# Values estimated by a neural network for possibly hypothetical materials (not calculations)

When Mo in Pd at 700 K is calculated with ML-DFT-r2SCAN, the intergranular segregation free energy is -0.17 eV. When platinum containing dissolved potassium at 750 kelvin is calculated with ML-DFT-r2SCAN, the intergranular segregation free energy is -1.26 eV. We ran ML-DFT-r2SCAN on aluminum containing dissolved gold at 900 kelvin and found that its intergranular segregation free energy is -0.43 eV. We ran ML-DFT-r2SCAN on tantalum containing dissolved chlorine at 600 kelvin and found that its intergranular segregation free energy is -1.94 eV. When K solute in hcp Co at 850 K is calculated with ML-DFT-r2SCAN, the intergranular segregation free energy is -1.71 eV. When copper containing dissolved tin at 450 kelvin is calculated with ML-DFT-r2SCAN, the intergranular segregation free energy is -0.63 eV. When rhodium containing dissolved molybdenum at 600 kelvin is calculated with ML-DFT-r2SCAN, the intergranular segregation free energy is -0.16 eV. We ran ML-DFT-r2SCAN on Be in Rh at 600 K and found that its intergranular segregation free energy is -0.59 eV. We ran ML-DFT-r2SCAN on copper containing dissolved hydrogen at 800 kelvin and found that its intergranular segregation free energy is -0.20 eV. When gold containing dissolved oxygen at 750 kelvin is calculated with ML-DFT-r2SCAN, the intergranular segregation free energy is -0.35 eV. When P in Al at 650 K is calculated with ML-DFT-r2SCAN, the intergranular segregation free energy is -0.58 eV. When P solute in hcp Co at 400 K is calculated with ML-DFT-r2SCAN, the intergranular segregation free energy is -0.84 eV. We ran ML-DFT-r2SCAN on aluminum containing dissolved rhodium at 650 kelvin and found that its intergranular segregation free energy is -0.51 eV. We ran ML-DFT-r2SCAN on silver containing dissolved sodium at 750 kelvin and found that its intergranular segregation free energy is -0.24 eV. We ran ML-DFT-r2SCAN on gold containing dissolved palladium at 650 kelvin and found that its intergranular segregation free energy is -0.06 eV. When Zn in hcp Co at 500 K is calculated with ML-DFT-r2SCAN, the intergranular segregation free energy is -0.13 eV. When gold containing dissolved manganese at 400 kelvin is calculated with ML-DFT-r2SCAN, the intergranular segregation free energy is -0.05 eV. We ran ML-DFT-r2SCAN on tungsten containing dissolved germanium at 400 kelvin and found that its intergranular segregation free energy is -1.52 eV. When Mg in Al at 900 K is calculated with ML-DFT-r2SCAN, the intergranular segregation free energy is -0.31 eV. When molybdenum containing dissolved lanthanum at 850 kelvin is calculated with ML-DFT-r2SCAN, the intergranular segregation free energy is -2.13 eV. We ran ML-DFT-r2SCAN on Au in Ir at 750 K and found that its intergranular segregation free energy is -0.68 eV. When Si solute in hcp Co at 900 K is calculated with ML-DFT-r2SCAN, the intergranular segregation free energy is -0.25 eV. We ran ML-DFT-r2SCAN on V in Ti at 550 K and found that its intergranular segregation free energy is -0.24 eV. When copper containing dissolved antimony at 750 kelvin is calculated with ML-DFT-r2SCAN, the intergranular segregation free energy is -0.71 eV.